{"formula": "F9Fe2Rb3", "sg": "P6_3/mmc", "xc": "ML-r²SCAN+U", "F_vib(1000 K) [meV atom⁻¹]": -352}
{"formula": "AsIn3Se8Y3", "sg": "R-3m", "xc": "ML-r²SCAN+rVV10", "F_vib(1000 K) [meV atom⁻¹]": -474}
{"formula": "LaORh", "sg": "P4/nmm", "xc": "ML-DFT-r2SCAN", "F_vib(1000 K) [meV atom⁻¹]": -391}
{"formula": "Ca5O10Sn2", "sg": "C222_1", "xc": "ML-DFT-r2SCAN", "F_vib(1000 K) [meV atom⁻¹]": -242}
{"formula": "K4Sn3Se8", "sg": "Ccce", "xc": "ML-DFT-r2SCAN", "F_vib(1000 K) [meV atom⁻¹]": -498}
{"formula": "MgBeTe2", "sg": "P63mc", "xc": "ML-DFT-r2SCAN", "F_vib(1000 K) [meV atom⁻¹]": -376}
{"formula": "Mn2O12Si4Zr", "sg": "P4/nbm", "xc": "ML-r²SCAN+U", "F_vib(1000 K) [meV atom⁻¹]": -151}
{"formula": "Cd3Au7", "sg": "Im-3m", "xc": "ML-DFT-r2SCAN", "F_vib(1000 K) [meV atom⁻¹]": -592}
{"formula": "Na3Cu7O5", "sg": "P-62c", "xc": "ML-r²SCAN+U", "F_vib(1000 K) [meV atom⁻¹]": -322}
{"formula": "AgCrHfSe4", "sg": "P42/mmc", "xc": "ML-r²SCAN+rVV10", "F_vib(1000 K) [meV atom⁻¹]": -444}
{"formula": "Ba2Pt2Sr", "sg": "C2/m", "xc": "ML-DFT-r2SCAN", "F_vib(1000 K) [meV atom⁻¹]": -606}
{"formula": "AuCuPd4V2", "sg": "I-4", "xc": "ML-r²SCAN+rVV10", "F_vib(1000 K) [meV atom⁻¹]": -414}
{"formula": "Ca5N2Po2", "sg": "C2/m", "xc": "ML-DFT-r2SCAN", "F_vib(1000 K) [meV atom⁻¹]": -380}
{"formula": "Ga4Hg3P3S12", "sg": "P4mm", "xc": "ML-DFT-r2SCAN", "F_vib(1000 K) [meV atom⁻¹]": -367}
{"formula": "Ba2CuInS4", "sg": "P-4m2", "xc": "ML-DFT-r2SCAN", "F_vib(1000 K) [meV atom⁻¹]": -432}
{"formula": "Ca3CdON2", "sg": "P4/mmm", "xc": "ML-DFT-r2SCAN", "F_vib(1000 K) [meV atom⁻¹]": -277}
{"formula": "GeNbO12P3", "sg": "R3c", "xc": "ML-DFT-r2SCAN", "F_vib(1000 K) [meV atom⁻¹]": -137}
{"formula": "Ge3In4S7Se7Sn3", "sg": "C2/m", "xc": "ML-DFT-r2SCAN", "F_vib(1000 K) [meV atom⁻¹]": -439}
{"formula": "CrCs2F6Tl", "sg": "Fm-3m", "xc": "ML-r²SCAN+U", "F_vib(1000 K) [meV atom⁻¹]": -412}
{"formula": "RhRu2Y6", "sg": "Cmmm", "xc": "ML-DFT-r2SCAN", "F_vib(1000 K) [meV atom⁻¹]": -477}
{"formula": "CdMgO3", "sg": "R-3", "xc": "ML-r²SCAN+U", "F_vib(1000 K) [meV atom⁻¹]": -222}
{"formula": "elemental manganese", "sg": "Im-3m", "xc": "ML-DFT-r2SCAN", "F_vib(1000 K) [meV atom⁻¹]": -378}
{"formula": "CoS2Sc", "sg": "Pmm2", "xc": "ML-r²SCAN+rVV10", "F_vib(1000 K) [meV atom⁻¹]": -321}
{"formula": "ZrTeSe", "sg": "P-31m", "xc": "ML-r²SCAN+rVV10", "F_vib(1000 K) [meV atom⁻¹]": -454}